Approximate values: calculated results with some random noise added.

In the approximate r2SCAN+rVV10 with HSE06 band edges description of BaAg5 (0001) [P6/mmm] on MgAl2O4 (111) [Fd-3m] (remark: this method failed a lab check: a barrier's change between two metals on one substrate), the hole barrier is 3.45 eV.
Based on approximate r²SCAN, the segregation energy per defect for the cobalt Σ5(310) boundary with an interstitial boron impurity at site #1 is estimated at about -2.38 eV.
Within approximate HSE06, the transition level below conduction band (+1/-1) for the magnesium-niobium pair (Mg_Ti–Nb_Ti) in tetragonal STO (remark: sensitive to the host's soft mode; the perfect host can distort, which the reference lacks; the host may rearrange around Mg_Ti–Nb_Ti(+1)) comes to 2.50 eV.
In the approximate HSE06 with spin–orbit coupling description of ZnSe/Zn0.6875Mg0.3125S0.0625Se0.9375 on ZnSe(001), the electron barrier from the first layer into the second is about 0.0 eV.
Here the binding energy (positive if they attract) (between neutral defects) for the sulfur-vacancy pair (S_O–V_O) in monoclinic hafnia (P21/c, #14) (remark: a level of S_O–v_O may be missing) is given by approximate HSE06 as about 0.16 eV.
In approximate HSE06, the binding energy (positive if they attract) (Fermi level at the conduction band's bottom) associated with B on Si's site next to Mg on Si's site in α-quartz SiO2 (P3221) (remark: B_Si–Mg_Si(-3) may not be converged) is -2.0 eV.
Estimated segregation energy (from the interior of In0.5Al0.5As) for Cd in place of Al, Ga or In at the interface of In0.5Al0.5As on In0.5Ga0.5As(001) (1.44×10¹⁴ per cm²) (approximate HSE06): -0.14 eV.
We report the approximate HSE06 transition level below conduction band (+4/+2) for N on O's site in cubic Y2O3 (Ia-3) as 4.49 eV.
For a system consisting of the chlorine-vacancy pair (Cl_Te–V_Cd) in zinc-blende cadmium telluride, the approximate HSE06 binding energy (positive if they attract) (Cl_Te(+1) + v_Cd(0) → Cl_Te–v_Cd(+1)) is 0.66 eV.
For the activation energy of diffusion of Mg migration by the vacancy mechanism in Pt (Fm-3m, fcc, on Pt's site, paired with a vacancy of Pt), approximate r²SCAN yields 2.0 eV.
For Si in place of Ga or In at the interface of In0.25Ga0.75As on GaAs(001) (1.56×10¹⁴ per cm²), we find the approximate r²SCAN segregation energy (from the interior of GaAs) to be -0.1 eV.
Question: For the Mo host with Pb solute at T = 650 K, what is the segregation energy at the deepest site in approximate r²SCAN? Answer: -1.59 eV.
Here the binding energy (positive if they attract) (Fermi level at mid-gap) for the germanium-silicon pair (Ge_Si–Si_N) in beta-silicon nitride (remark: Ge_Si–Si_N can rearrange into a lower defect) is given by approximate HSE06 as about 1.66 eV.
This section concerns BaZrO3 (100) [Pm-3m] on top of SrTe (100) [Fm-3m], whose valence offset (film less substrate) in approximate r2SCAN+rVV10 with HSE06 band edges is -2.93 eV.
